Machine-learning estimates for possibly hypothetical materials:

Q: What does ML-DFT-r2SCAN give for MgTiO3 (P2_1/c, #14)?
A: The calculated density is 3.74 g/cm^3.